Estimated by a model fitted to DFT

Q: What does estimated HSE06 give for interstitial Be (Be_i) diffusion in zincblende cadmium telluride (charge state +2)?
A: The migration barrier is 0.74 eV.